- Ba2LiNH2 [Pnma], (101)-oriented surface, from the bulk band edges: ML-r2SCAN ionization potential 2.5 eV
- BiSbO4 [Pnna], (100)-oriented surface, from the bulk band edges: ML-HSE06 ionization potential 7.7 eV
- BaFeO4 [Cmcm], (112)-oriented surface, from the bulk band edges: ML-r2SCAN ionization potential 5.9 eV
- WHfBaO6 [Pnma], (201)-oriented surface, from the bulk band edges: ML-r2SCAN ionization potential 6.9 eV